Estimates for ideal, clean interfaces

We ran ML-r²SCAN+rVV10 on a film of TbMg(110) (Pm-3m) on SnSe(010) (Cmcm) (remark: this method failed a lab check: work of separation) and found that its work of separation is 1.56 J/m2.
We ran ML-r²SCAN+rVV10 on a film of MgCu2(111) (Fd-3m) on CuI(0001)B (P6_3mc) (remark: this method failed a lab check: work of separation) and found that its work of separation is 0.89 J/m2.
When a film of Ni2Si(001) (Pnma) on BaAg2(112) (Imma) is calculated with ML-r²SCAN+rVV10, the work of separation is 2.24 J/m2.
When Ir(111) on MoSi2(101) (molybdenum disilicide structure) is calculated with ML-r²SCAN+rVV10 (remark: this method has passed no lab check, and failed one on pairs that react), the work of separation is 4.46 J/m2.
We ran ML-r²SCAN+rVV10 on a film of TaSe3(001) (P2_1/m) on LaPd3(110) (Pm-3m) and found that its work of separation is 1.8 J/m2.
When a film of YPd3(100) (Pm-3m) on MoP(0001) (P-6m2) is calculated with ML-r²SCAN+rVV10, the work of separation is 4.21 J/m2.
We ran ML-r²SCAN+rVV10 on a film of LaAlO3(110) (Pm-3m) on GdGaO3(001) (Pnma) and found that its work of separation is 3.56 J/m2.
When a film of TmIn3(110) (Pm-3m) on Pt3Si(10-1) (C2/m) is calculated with ML-r²SCAN+rVV10, the work of separation is 3.15 J/m2.